orthorhombic Ag₂CuSbO₄ in Cmc2₁, no. 36 by ML-DFT (r2SCAN) -> bulk elastic modulus 96 GPa